ML-r2SCAN predicts that Pt₄YCa (space group F4̄3m) has a plasma energy of 4.6 eV. an ML model of a dielectric-dependent hybrid+SOC predicts that the junction between β-(Al₀.₆₂₅Ga₀.₃₇₅)₂O₃ and β-(Al₀.₇₅Ga₀.₂₅)₂O₃ on a (2̄01) β-Ga₂O₃ substrate (remark: this method failed a lab check) has a ΔEv (β-Al₁.₂₅Ga₀.₇₅O₃ relative to β-Al₁.₅Ga₀.₅O₃) of 0.1 eV. ML-r2SCAN gives ZrGa₂Sr₃O₈ (space group P3̄m1) a K0 of 111 GPa. ML-HSE06+SOC predicts that In0.9375Al0.0625As/AlSb on InAs(001) (remark: this method failed a lab check) has a ΔEv (In₀.₉₃₇₅Al₀.₀₆₂₅As relative to AlSb) of -0.3 eV. ML-r2SCAN predicts that Rb2TaAg5Se2O12 (space group Cmc21) has a total (electronic + ionic) dielectric constant of 11. ML-HSEsol gives InNaS₂ (space group P2/m) a clamped-ion dielectric permittivity ε(∞) of 5.2. ML-HSE06 gives UMg₃N₄ (space group P2/c) an estimated bandgap energy of 2.7 eV. ML-r²SCAN+rVV10 gives ordered Cs₀.₄Rb₀.₆CdAsCl₆ (space group C2/m) an electron band mass of 1.2 m0. ML-r2SCAN predicts that V₃SrSi₂ (space group P6₃/mmc) has a formation enthalpy of -0.3 eV/atom. an ML model of a dielectric-dependent hybrid+SOC predicts that the junction between CaSnO₃ and CaHf₀.₇₅Ge₀.₂₅O₃ on a (001) SrZr₀.₅Ti₀.₅O₃ substrate (remark: this method failed a lab check) has a ΔEv (CaSnO₃ relative to CaHf₀.₇₅Ge₀.₂₅O₃) of -0.4 eV. ML-r2SCAN gives Li4Sr3Sn2N6 (space group C2/m) a shear modulus μ of 55 GPa. ML-r²SCAN+rVV10 gives I-42d AgInTe2(001) on Pn-3m SiC2N4(100) (remark: this method failed a lab check) a work of interfacial separation of 0.8 J m⁻². ML-PBEsol+SOC predicts that V₄La₆N₉ (space group Pna2₁) has an intrinsic resistivity at 300 K of 173 μΩ·cm. ML-r2SCAN gives AlRbFr₂As₂ (space group Ibam) an ion-clamped dielectric constant (r²SCAN) of 6.5. ML-r2SCAN gives Na2Mo2O7 (space group C2/m) a shear modulus μ of 17 GPa. ML-r²SCAN+U+rVV10 predicts that USrCsCl₆ (space group P3̄1c) has an electron band mass of 6 m0. ML-HSE06+SOC predicts that the junction between In₀.₂₅Al₀.₂₅Ga₀.₅As₀.₇₅P₀.₂₅ and In₀.₁₈₇₅Ga₀.₈₁₂₅As₀.₆₈₇₅P₀.₃₁₂₅ on a (001) GaAs substrate (remark: this method failed a lab check) has a ΔEv (In₀.₂₅Al₀.₂₅Ga₀.₅As₀.₇₅P₀.₂₅ relative to In₀.₁₈₇₅Ga₀.₈₁₂₅As₀.₆₈₇₅P₀.₃₁₂₅) of -0.1 eV. ML-HSE06+SOC predicts that the junction between InGaAs (In fraction 0.8125) and In₀.₃₁₂₅Al₀.₆₈₇₅As₀.₂₅Sb₀.₇₅ on a (001) InAs substrate (remark: this method failed a lab check) has a ΔEv (In₀.₈₁₂₅Ga₀.₁₈₇₅As relative to In₀.₃₁₂₅Al₀.₆₈₇₅As₀.₂₅Sb₀.₇₅) of -0.2 eV. ML-HSE06 predicts that amorphous As oxynitride with 27% N (remark: a learned potential made the glass) has an estimated band gap Eg including band-tail states of 3.3 eV. ML-r²SCAN+rVV10 predicts that amorphous SiTeSeS (atomic ratio Si:Te:Se:S = 30:11:31:28) (remark: a learned potential made the glass) has a density ρ of 3.0 g/cm^3. ML-r²SCAN+rVV10 predicts that monolayer PbI₂ in contact with Fe(110) has an ideal work of separation (unrelaxed) of 1.3 J m⁻². ML-r2SCAN gives the (1 2 0) facet of ScSb₃S₆ (space group Pmn2₁) (from the bulk band edges) an ionization energy of 5.8 eV. ML-r2SCAN predicts that the (1 1 0) facet of sillenite-type Bi₁₂GeO₂₀ has an ionization energy of 5.5 eV. ML-r²SCAN+rVV10 predicts that amorphous La₂₄.₁Ta₁₁.₃O₆₄.₅ (remark: a learned potential made the glass) has a density ρ of 7.0 g/cm^3.